These notes report only estimates from a machine-learned model of what the named methods would give, not calculations or measurements. Some random noise has been added.

For the pair binding energy (neutral charge states, negative if unbound) of a pair of adjacent defects in cubic BN comprising the Li_i defect and one F atom in place of a host N atom, ML-predicted HSE06 yields 1.60 eV.
Note on the Au(001)-on-MgO(001) (rock salt structure) interface carrying an amount of B equivalent to 0.40 ML (remark: this method failed a lab check: a work of adhesion's change between two substrates): relaxed work of separation (cost per unit area of detaching the film, with the impurity on the more favourable face) with ML-predicted r2SCAN+rVV10 is about 1.2 J/m².
Going by ML-predicted r2SCAN, the segregation energy per atom (most stable interface position minus a position inside the semiconductor) for the Mg (hcp)/Si(110) heterointerface hosting the Ga_Si substitutional defect (remark: an idealized interface) should be about -0.7 eV.
For the Cr(110)/rhombohedral oxyfluoride-type YOF(0001) interface with 10.1 F atoms per square nanometre (remark: this method failed a lab check: a work of adhesion's change between two substrates), the work of adhesion (energy per area to part the interface into relaxed surfaces, leaving the impurity where the energy is lower) expected from ML-predicted r2SCAN+rVV10 is 0.5 J/m2.
